Estimates, from a fitted model

For each compound: ML-estimated band gap energy [eV]; ML-estimated thermal conductivity [W/(m K)]
Ca0.97Sn0.364Ti0.156Si1.5O5 (C2/c): 4.75 2.96
Ga0.02Al6.98Sb3As4 (F-43m): 1.67 22.1
Ca2.39Sn0.61O4: 4.61 3.22
Eu6Ga3SbH18P2: 1.62 2.80
Ca2BrN: 3.05 3.72
CsDyO3Zn: 4.38 1.78
CuGaS0.4Se1.6: 1.84 2.93
Dy2SnS5: 1.54 1.44
I3S1.73SbSe0.27Sn2 (Cmcm): 1.56 0.488
Ag2As2S7Y: 1.85 0.62
Na0.05K0.95SrPS4: 3.82 1.22
CaSeS3 (P21/m): 2.21 1.43
KInO2: 3.81 5.9
BaNd2Se4: 2.16 1.19
SrNi2B2O6: 3.63 3.95
Tl2MgC4N4: 4.25 1.73
V2ZnBaO7: 2.78 1.50
Si4B4Rh (P1): 1.56 18.4
B1.7Lu0.3O3: 7.54 6.3
K1.2Al0.9S1.8: 4.26 1.67
Bi7Se5H11: 0.92 1.54
SmNi3Ag3S6: 0.82 0.88
Mg0.3Sn0.7Cl2: 3.96 0.69
Hg2.97Bi0.03S2I2: 2.23 0.342